Neither calculated nor measured, every value below is a machine-learned model's estimate of what the named method would find. Some random noise has been added.

Going by ML-HSE06, the binding energy (energy released when two neutral defects form a neutral pair) for Nb substituting for W with Mo at an interstitial site as its nearest neighbour in bulk 2H-WSe2 should be about 2.0 eV.
As for bixbyite Sc2O3 with a vacancy left by a missing Sc atom sitting right next to the Ga_Sc substitutional defect, the neutral-state binding energy with ML-HSE06 comes out at about 0.0 eV.
Our ML-HSE06 estimate of the binding energy (drop in energy from two distant neutral defects to one neutral pair) for O substituting for N paired with the Ba_Ga substitutional defect at nearest-neighbour distance in wurtzite GaN is 4.2 eV.
The ML-HSE06 number for the pair binding strength (energy by which the neutral pair lies below its separate neutral constituents) of Ba substituting for Sr immediately neighbouring Zn occupying one Ti site in tetragonal SrTiO3 is 0.24 eV.
Estimated complex binding energy (sum of the two neutral formation energies minus that of the neutral pair) for an extra F atom between lattice sites and an extra Ti atom between lattice sites in adjacent positions in the rutile SnO2 lattice (ML-HSE06): 4.2 eV.
In the ML-HSE06 description of the Ga vacancy and one Zr atom in place of a host Ga atom on neighbouring sites in β-Ga2O3, the neutral-state binding energy is 3.84 eV.
